Y2MgPtO6 in R3 by ML-r2SCAN => bulk modulus −V(∂P/∂V) 144 GPa
La2Ti2B9Pd8 in Pmmm, #47 by ML-r2SCAN => bulk modulus −V(∂P/∂V) 182 GPa
Sn4P4Se9S9 in P-1 by ML-r2SCAN => bulk modulus −V(∂P/∂V) 13 GPa
LaIn2GaHf in Imm2, #44 by ML-r2SCAN => bulk modulus −V(∂P/∂V) 75 GPa